Machine-learning estimates, not calculations

ML-estimated r²SCAN+rVV10 gives the Ti6Ge5(011)/Pd(100) interface an ideal work of separation of 4.46 J/m².
ML-estimated r²SCAN+rVV10 gives the CaTiO3(010)/ZnAl2Se4(001) interface an ideal work of separation of 1.19 J/m².
ML-estimated r²SCAN+rVV10 gives P6/mmm LaCu2(0001) on P63/mmc Tm(10-11) an ideal work of separation of 2.97 J/m².
ML-estimated r²SCAN+rVV10 predicts that the Bi2Te3(0001)/CaTe(100) interface has an ideal work of separation of 0.27 J/m².
ML-estimated r²SCAN+rVV10 gives the FePd(101)/Ca4Sb2O(001) interface (remark: this method failed a lab check: work of separation) an ideal work of separation of 1.62 J/m².
ML-estimated r²SCAN+rVV10 gives Im-3m Nb(100) on P213 CoSi(100) an ideal work of separation of 4.02 J/m².
ML-estimated r²SCAN+rVV10 gives P-6m2 MoP(0001) on P-3m1 Ba5Nb4O15(0001) (remark: this method failed a lab check: work of separation) an ideal work of separation of 1.51 J/m².
ML-estimated r²SCAN+rVV10 predicts that the V3Sb(100)/WP2(010) interface has an ideal work of separation of 3.17 J/m².
ML-estimated r²SCAN+rVV10 predicts that the CoSi2(110)/HfGe2(021) interface has an ideal work of separation of 2.24 J/m².
ML-estimated r²SCAN+rVV10 gives the TiTc(110)/AuSn(0001) interface an ideal work of separation of 3.12 J/m².
ML-estimated r²SCAN+rVV10 gives the Ta3Al2C(100)/HfSiS(001) interface an ideal work of separation of 1.6 J/m².
ML-estimated r²SCAN+rVV10 predicts that P4/mmm MnIr(112) on Fm-3m KCl(100) (remark: this method failed a lab check: work of separation) has an ideal work of separation of 0.63 J/m².
ML-estimated r²SCAN+rVV10 predicts that the ZrSiO4(100)/CsBr(110) interface has an ideal work of separation of 0.68 J/m².
ML-estimated r²SCAN+rVV10 predicts that the Ag(100)/GeAsSe(001) interface (remark: this method failed a lab check: work of separation) has an ideal work of separation of 0.7 J/m².
ML-estimated r²SCAN+rVV10 predicts that Fd-3m MgAl2O4(100) on P4/nmm LiOH(001) has an ideal work of separation of 0.35 J/m².
ML-estimated r²SCAN+rVV10 predicts that the ScSi(010)/SrCuAs(10-10) interface (remark: this method failed a lab check: work of separation) has an ideal work of separation of 1.45 J/m².
ML-estimated r²SCAN+rVV10 predicts that the Mg(10-10)/YAlO3(100) interface (remark: this method failed a lab check: work of separation) has an ideal work of separation of 1.27 J/m².
ML-estimated r²SCAN+rVV10 gives the TiB(210)/Ta(110) interface an ideal work of separation of 4.68 J/m².
ML-estimated r²SCAN+rVV10 gives the YSe(100)/MgF2(100) interface (remark: this method failed a lab check: work of separation) an ideal work of separation of 0.44 J/m².
ML-estimated r²SCAN+rVV10 predicts that the Ti2C(110)/Gd2BiO2(103) interface has an ideal work of separation of 3.26 J/m².
ML-estimated r²SCAN+rVV10 predicts that Nb2O5(100) (B-type pentoxide structure) with a Be(0001) overlayer (remark: this method failed a lab check: a work of adhesion's change between two substrates) has an ideal work of separation of 1.23 J/m².
ML-estimated r²SCAN+rVV10 predicts that Pm-3m BaMoO3(100) on P6/mmm VB2(10-12) has an ideal work of separation of 3.86 J/m².
ML-estimated r²SCAN+rVV10 gives La(001) on B-ended MgB2(10−14) (aluminium diboride structure) (remark: this method has passed no lab check, and failed one on pairs that react) an ideal work of separation of 2.65 J/m².
ML-estimated r²SCAN+rVV10 predicts that the PdSb2(100)/CaO(100) interface (remark: this method failed a lab check: work of separation) has an ideal work of separation of 0.54 J/m².